Machine-learning estimates, not calculations

## Pm-3m SrHg(100) on Fm-3m Co(100)
surrogate r²SCAN+rVV10 results
work of separation: 2.15 J/m2

## LaRu2(100) on top of Pd7Se4(100)
surrogate r²SCAN+rVV10 results
work of separation: 3.31 J/m2

## Ba3V2O8(0001) on top of MgB9N(0001)
surrogate r²SCAN+rVV10 results
work of separation: 0.78 J/m2

## YB4(001) on top of Th(100)
surrogate r²SCAN+rVV10 results
work of separation: 5.33 J/m2

## Pd3S(111) on top of ScGe(010)
surrogate r²SCAN+rVV10 results
work of separation: 3.16 J/m2

## Tm(10-10) on top of Ca4Sb2O(001)
surrogate r²SCAN+rVV10 results
remark: this method failed a lab check: work of separation
work of separation: 1.05 J/m2

## ThN(100) on top of orthorhombic SrZrO3(010)
surrogate r²SCAN+rVV10 results
remark: this method failed a lab check: work of separation
work of separation: 1.55 J/m2

## SrGa4(112) on top of PaAs(100)
surrogate r²SCAN+rVV10 results
work of separation: 1.28 J/m2